a NiNb2N4(10-1) slab (space group P2/c, monoclinic) was studied in ML-r²SCAN, where its IP equals 5.03 eV.